Output of a DFT surrogate for real and hypothetical materials:

formula, theory, remark, hole barrier from the first layer into the second [eV]
"BiScO₃/Ba₀.₅Pb₀.₅Zr₀.₅Sn₀.₅O₃, (001) orientation, at the in-plane lattice constant of LaAl₀.₅Sc₀.₅O₃", an ML model of a dielectric-dependent hybrid + spin-orbit coupling, this method failed a lab check, 0.57
"LaₓBi₁₋ₓInO₃ (x = 0.5)/NaNbO₃, (001) orientation, at the in-plane lattice constant of LaAl₀.₇₅Ga₀.₂₅O₃", an ML model of a dielectric-dependent hybrid + spin-orbit coupling, this method failed a lab check, 1.08
β-Al0.75In0.25GaO3/β-Al1.5Ga0.5O3 on β-Ga2O3(010), an ML model of a dielectric-dependent hybrid + spin-orbit coupling, this method failed a lab check, 0.15
"β-AlₓIn₁₋ₓGaO₃ (x = 0.5)/β-(AlₓGa₁₋ₓ)₂O₃ (x = 0.75), (2̄01) orientation, at the in-plane lattice constant of β-Ga₂O₃", an ML model of a dielectric-dependent hybrid + spin-orbit coupling, this method failed a lab check, 0.77
AgNbO3/PbTiO3 on SrSnO3(001), an ML model of a dielectric-dependent hybrid + spin-orbit coupling, this method failed a lab check, -0.26
"PbHfₓTi₁₋ₓO₃ (x = 0.25)/YLuO₃, (001) orientation, at the in-plane lattice constant of Ba₀.₅Sr₀.₅HfO₃", an ML model of a dielectric-dependent hybrid + spin-orbit coupling, this method failed a lab check, 0.58
"SrSnₓTi₁₋ₓO₃ (x = 0.25)/SrHfO₃, (001) orientation, at the in-plane lattice constant of SrTiO₃", an ML model of a dielectric-dependent hybrid + spin-orbit coupling, this method failed a lab check, 0.45
"K₀.₅Na₀.₅Nb₀.₅Sb₀.₅O₃/PbHfₓTi₁₋ₓO₃ (x = 0.5), (001) orientation, at the in-plane lattice constant of PbHfO₃", an ML model of a dielectric-dependent hybrid + spin-orbit coupling, this method failed a lab check, -1.03
"NaTaₓNb₁₋ₓO₃ (x = 0.25)/LaₓBi₁₋ₓScO₃ (x = 0.5), (001) orientation, at the in-plane lattice constant of SrTiO₃", an ML model of a dielectric-dependent hybrid + spin-orbit coupling, this method failed a lab check, -0.96
Y0.5Bi0.5ScO3/LaScO3 on PbHf0.25Sn0.75O3(001), an ML model of a dielectric-dependent hybrid + spin-orbit coupling, this method failed a lab check, 0.77
"CaₓPb₁₋ₓZrO₃ (x = 0.5)/Ba₀.₅Ca₀.₅Zr₀.₇₅Ge₀.₂₅O₃, (001) orientation, at the in-plane lattice constant of Ba₀.₅Sr₀.₅Zr₀.₇₅Hf₀.₂₅O₃", an ML model of a dielectric-dependent hybrid + spin-orbit coupling, this method failed a lab check, 1.28
"SrHfₓGe₁₋ₓO₃ (x = 0.75)/BiInO₃, (001) orientation, at the in-plane lattice constant of BiAl₀.₇₅Ga₀.₂₅O₃", an ML model of a dielectric-dependent hybrid + spin-orbit coupling, this method failed a lab check, -1.33
"BaₓPb₁₋ₓSnO₃ (x = 0.5)/KTaO₃, (001) orientation, at the in-plane lattice constant of KTa₀.₅Nb₀.₅O₃", an ML model of a dielectric-dependent hybrid + spin-orbit coupling, this method failed a lab check, 0.31
"BaSnO₃/KNbO₃, (001) orientation, at the in-plane lattice constant of GdAlO₃", an ML model of a dielectric-dependent hybrid + spin-orbit coupling, this method failed a lab check, -0.36
PbZrO3/Sr0.5Pb0.5ZrO3 on PrScO3(001), an ML model of a dielectric-dependent hybrid + spin-orbit coupling, this method failed a lab check, -0.04
"LaLuO₃/Ba₀.₅Pb₀.₅Sn₀.₅Ti₀.₅O₃, (001) orientation, at the in-plane lattice constant of LaScO₃", an ML model of a dielectric-dependent hybrid + spin-orbit coupling, this method failed a lab check, 0.13